# Neural-network predictions for possibly hypothetical materials

Within ML-r²SCAN, Ba2 Cs3 O6 Pa1 [No. 12] is found to have a predicted least direct gap with spin-orbit coupling of 2.91 eV.

Within ML-HSE06, Ac2 Cs3 Sc1 Te6 [No. 12] is found to have a predicted least direct gap with spin-orbit coupling of 2.25 eV.

Within ML-HSE06, Cl2 O5 Ra3 W1 [No. 63] is found to have a predicted least direct gap with spin-orbit coupling of 4.97 eV.

Sn7SBr12 [R-3] was studied in ML-r2SCAN+rVV10, where its predicted least direct gap with spin-orbit coupling equals 2.02 eV.

K2Mg12Si3TeBr16 [C2/m] was studied in ML-HSE06, where its predicted least direct gap with spin-orbit coupling equals 1.85 eV.

Cr1 Li10 Mo1 S6 [No. 166] was studied in ML-HSE06, where its predicted least direct gap with spin-orbit coupling equals 1.42 eV.

Nb2 O12 Sr4 Te1 [No. 62] was studied in ML-HSE06, where its predicted least direct gap with spin-orbit coupling equals 4.60 eV.

Cl12 Fr1 Np1 Pa1 Tl1 [No. 148] was studied in ML-r2SCAN+rVV10, where its predicted least direct gap with spin-orbit coupling equals 1.03 eV.

F8 Nb1 Rb3 [No. 121] was studied in ML-r²SCAN, where its predicted least direct gap with spin-orbit coupling equals 4.82 eV.

K1 Li2 Na1 O4 Pb1 [No. 12] was studied in ML-HSE06, where its predicted least direct gap with spin-orbit coupling equals 3.16 eV.

Nb1 O5 V1 [No. 14] was studied in ML-r²SCAN, where its predicted least direct gap with spin-orbit coupling equals 2.43 eV.

H10N3I [P21] was studied in ML-r²SCAN, where its predicted least direct gap with spin-orbit coupling equals 4.65 eV.

Within ML-GW (G0W0@r2SCAN), Hf1 N2 Sr1 [No. 122] is found to have a predicted least direct gap with spin-orbit coupling of 3.80 eV.

Bi4 La2 S9 [No. 165] was studied in ML-r2SCAN+rVV10, where its predicted least direct gap with spin-orbit coupling equals 1.12 eV.

Cr1 Cu4 Mo3 O16 [No. 65] was studied in ML-r2SCAN+rVV10, where its predicted least direct gap with spin-orbit coupling equals 0.77 eV.

Ba6AgBH2O8 [Pnma] was studied in ML-HSE06, where its predicted least direct gap with spin-orbit coupling equals 2.92 eV.

As4 O9 Sn3 [No. 14] was studied in ML-HSE06, where its predicted least direct gap with spin-orbit coupling equals 3.46 eV.

Within ML-GW (G0W0@r2SCAN), Ba2LaAg5Se6 [C2/m] is found to have a predicted least direct gap with spin-orbit coupling of 2.25 eV.

KRbAg4TeO6 [R3m] was studied in ML-HSE06, where its predicted least direct gap with spin-orbit coupling equals 1.70 eV.

Bi3 Lu2 S8 Sc1 Se4 Sr3 [No. 15] was studied in ML-HSE06, where its predicted least direct gap with spin-orbit coupling equals 1.73 eV.

Bi3LiS5 [C2/m] was studied in ML-HSE06, where its predicted least direct gap with spin-orbit coupling equals 1.10 eV.

Within ML-GW (G0W0@r2SCAN), Ba2Sr4Ga3Se12 [P21/c] is found to have a predicted least direct gap with spin-orbit coupling of 2.14 eV.

Within ML-r²SCAN, Cl4 Hg1 Li1 Rb1 [No. 11] is found to have a predicted least direct gap with spin-orbit coupling of 3.20 eV.

At2 La1 S2 [No. 2] was studied in ML-r2SCAN+rVV10, where its predicted least direct gap with spin-orbit coupling equals 1.32 eV.

Al3 B3 Bi1 Ga1 Nb8 O32 [No. 2] was studied in ML-r²SCAN, where its predicted least direct gap with spin-orbit coupling equals 3.11 eV.

Within ML-HSE06, Rb2BeI2Cl2 [I4/mmm] is found to have a predicted least direct gap with spin-orbit coupling of 5.01 eV.

BiSnF7 [P21] was studied in ML-HSE06, where its predicted least direct gap with spin-orbit coupling equals 5.19 eV.

Within ML-HSE06, F1 Te1 Y1 [No. 194] is found to have a predicted least direct gap with spin-orbit coupling of 1.58 eV.

Within ML-r2SCAN+rVV10, Hg4 Se6 Si1 [No. 21] is found to have a predicted least direct gap with spin-orbit coupling of 0.30 eV.

LaSb2O4Cl [P4/mmm] was studied in ML-r²SCAN, where its predicted least direct gap with spin-orbit coupling equals 1.55 eV.

Cd1 Ir1 O6 Te1 [No. 149] was studied in ML-r²SCAN, where its predicted least direct gap with spin-orbit coupling equals 0.36 eV.

YBiBr6 [C2] was studied in ML-HSE06, where its predicted least direct gap with spin-orbit coupling equals 3.34 eV.